In place of calculations or measurements, all entries below give a machine-learned model's estimate of what the named method would yield. Some random noise has been added.

Note on an interstitial Hf atom at the buried interface of W-covered Si(110) (remark: an idealized interface): interface segregation energy (lowest-energy interface site minus semiconductor bulk site) with ML-r2SCAN is -2.5 eV.
With the ML-r2SCAN functional, the relaxed separation work (lower of the values for leaving the impurity on the film or on the substrate) for the Cu(001)/pseudobrookite-type Ta3N5(110) boundary decorated with 9.8e14 S atoms per square centimetre (remark: not checked against measurements) works out to about 0.36 J/m².
Our ML-HSE06 estimate of the binding energy (drop in energy from two distant neutral defects to one neutral pair) for the 1NN complex of Ag at an interstitial site with an interstitial Ag atom in germanium is 0.92 eV.
For a complex of one vanadium atom in an interstitial position and the Mg_Y substitutional defect at nearest-neighbour separation in bixbyite Y2O3, ML-HSE06 gives the association energy (energy released on pairing, with all species neutral) as 5.1 eV.
We report the ML-r2SCAN bulk-to-interface segregation energy for Te on a host lattice site at an interface site in the Pt2Ge/Ge(111) stack (remark: an idealized interface) as -1.7 eV.
With the ML-r2SCAN functional, the relaxed film-substrate work of separation for Bi(0001) deposited over Al impurities at 3.3e14 cm⁻² on CuAl2-type Ta2Si(101) (remark: not checked against measurements) works out to about 0.88 J/m².
Question: For Cu at a site normally held by Ge with the Pt_Ge substitutional defect as its nearest neighbour in germanium, what is the pair binding energy (energy of the isolated neutral defects minus that of the neutral pair) in ML-HSE06? Answer: 0.6 eV.
The short answer is that the ML-r2SCAN bulk-to-interface transfer energy (dopant energy at the best interface site minus that in the semiconductor) for a single Pd interstitial at the boundary between SiGe(001) and a film of Sc3Si5 (remark: an idealized interface) is about -1.81 eV.
Checked the ML-r2SCAN interface segregation energy for Be substituting for Si at the plane of contact between amorphous Tm0.7Al0.3O0.91N0.39 and SiGe3(001) (remark: an idealized interface; a learned potential made the glass) and got -0.25 eV.
Q: What is the ML-r2SCAN segregation energy per dopant atom for an interstitial Na atom sitting between the HfSi2 film and the SiGe(001) surface (remark: an idealized interface)? A: about -2.0 eV.
The entry for the nearest-neighbour pair of Pt occupying one Ca site and one Ge atom in place of a host Ca atom in fluorite CaF2 records the ML-HSE06 association energy (energy released on pairing, with all species neutral) as 1.6 eV.
The ML-HSE06 functional places the binding energy (drop in energy from two distant neutral defects to one neutral pair) for F at an interstitial site with the Fe interstitial as its nearest neighbour in Ge (Fd-3m) at 0.9 eV.
Our ML-HSE06 estimate of the binding energy (cost of moving the two defects far apart, all species neutral) for 3C-SiC containing interstitial Au and Ni at an interstitial site as nearest neighbours is 1.99 eV.
What does ML-HSE06 give for the binding energy (energy released when two neutral defects form a neutral pair) of the W interstitial in the first coordination shell of a substitutional La atom in Ge (Fd-3m)? about 2.0 eV.
For the binding energy for substitutional La on the Ge site and an empty Ge lattice site on neighbouring sites in Ge (Fd-3m) (remark: all defects neutral), the ML-HSE06 value is 3.1 eV.
